Output of a DFT surrogate for materials that may not exist (not first-principles results):

O4Tm2 (C2/m)
functional: ML-DFT (r2SCAN)
bulk modulus B0: 175 GPa